crystal, space group, case, functional, remark, result
orthorhombic GaNiLu, Pnma, (010) face, ML-r²SCAN, -, oxygen adsorption energy calculated with the r²SCAN functional -2.51 eV
hexagonal PtSb, P63/mmc, -, ML-r²SCAN, -, incompressibility 140 GPa
cubic Lu2Ba3Ge3O12, Ia-3d, -, ML-r²SCAN, -, high-frequency relative permittivity 3.57
monoclinic Nb5Er3Nd2N5, C2/c, -, ML-r²SCAN, -, incompressibility 149 GPa
cubic ordered Mg0.25Cd0.75Se, P-43m, point defect Tm_Cd, ML-HSE, further charges may be stable; 4f levels left out, charge-state transition level (+/0) referenced to the VBM 2.04 eV
stack of two AlGeTe monolayers, -, -, ML-r2SCAN+rVV10, this method failed a lab check, work of separation 0.241 J m⁻²
"β-Al1.5Ga0.5O3/β-AlIn0.25Ga0.75O3, coherently strained to (−201)-oriented β-In0.25Ga1.75O3", -, -, an ML model of a dielectric-dependent hybrid+SOC, this method failed a lab check, ΔE_c (β-AlIn0.25Ga0.75O3 relative to β-Al1.5Ga0.5O3) -0.51 eV
triclinic UK2Ge3O10, P-1, -, ML-r²SCAN, -, shear modulus of elasticity 20.2 GPa
CdRh2S4, Fd-3m, "S migration by the interstitial mechanism, path: the easiest", ML-r2SCAN on a learned potential's paths, -, migration barrier 0.52 eV
KGaS2, I4/mcm, -, ML-r2SCAN+rVV10, -, CBM effective mass 0.41 mₑ
a-(SiO2)0.693(Y2O3)0.216(La2O3)0.092, -, -, ML-r2SCAN+rVV10, a learned potential made the glass, density 4.05 g/cc
Am2TaVO6, P21/c, at 300 K, ML-r2SCAN+U, -, κ_lat without phonon-isotope scattering 4.2 W/m·K
triclinic CsSiI4, P1, -, ML-r²SCAN, -, shear modulus of elasticity 3.60 GPa
La2Au6Ga, P-3m1, -, ML-r²SCAN, -, plasma frequency 4.45 eV
Ir(111)/GeS monolayer contact, -, -, ML-r2SCAN+rVV10, -, unrelaxed work of adhesion 2.16 J m⁻²
orthorhombic Mg3As2O4I4, Cmce, -, ML-r2SCAN+U+rVV10, -, CBM effective mass 1.27 mₑ
orthorhombic SnO2, Pbcn, point defect Al_Sn, ML-HSE, further charges may be stable, charge-state transition level (0/-) referenced to the VBM 1.18 eV
rhombohedral Si2B3O7N, R32, (0001) face, an ML model of the study of adsorption in HSE06+D4 (starting from r2SCAN's structures), -, HSE06-D4 adsorption energy of OH 1.89 eV
Si-terminated W5Si3(110) (W5Si3 structure) covered by Cu(111), -, -, ML-r2SCAN+rVV10, this method failed a lab check, work of separation 3.04 J m⁻²
KDyS2(0001)/MgO(100) interface, -, -, ML-r2SCAN+rVV10, this method failed a lab check, work of separation 0.20 J m⁻²
monoclinic BiSb3Te6, Pm, "(110) face, from the bulk band edges", ML-HSE, -, ionization energy 4.82 eV
a-SiO2/a-HfO2 (oxide layer: 75% P + 25% C), -, -, ML-r²SCAN, a learned potential made the glass; this method failed a lab check; the HfO2 is largely crystalline, shift in threshold voltage -0.558 V
monoclinic GeAs3O9, Cc, -, "ML-HSE06, on the structure from r2SCAN+U", -, high-frequency relative permittivity 3.03
rhombohedral Hf3P4, R-3m, (0001) face, ML-r²SCAN, -, chlorine adsorption energy calculated with the r²SCAN functional -0.24 eV
monoclinic Zn11PbS12, C2, -, ML-r2SCAN+rVV10, -, incompressibility 74 GPa
amorphous Mo79Si3B18 alloy, -, -, ML-r²SCAN, a learned potential made the glass, density 9.22 g/cc
"monoclinic Al2O3(100) on a La2O2S(0001) substrate, fit 3", -, -, ML-r2SCAN+rVV10 with HSE06 band edges, -, ΔE_v (Al2O3 relative to La2O2S) -1.19 eV
SrO(100)/CdF2(111) interface, -, -, ML-r2SCAN+rVV10, this method failed a lab check, work of separation 0.71 J m⁻²
tetragonal Ru4ScAs2, P42/mnm, -, ML-r²SCAN, -, ρ(300 K) 73 μΩ·cm
GaP0.4375Sb0.5625/AlAs0.75Sb0.25 on GaAs(110), -, -, ML-HSE06+SOC, this method failed a lab check, ΔE_v (GaP0.4375Sb0.5625 relative to AlAs0.75Sb0.25) 0.59 eV
Cs2NaCeBr6, Fm-3m, -, ML-r2SCAN+U+rVV10, -, hole effective mass m_p* 25.5 mₑ
Sc6Be3VGaCo9, Amm2, -, ML-r²SCAN, -, shear modulus of elasticity 55 GPa